ML estimates for materials that may not exist (not first-principles results):

ML-DFT-r2SCAN run on NiCu6Sn (space group P4/nmm) finished: bulk modulus B_0 = 152 GPa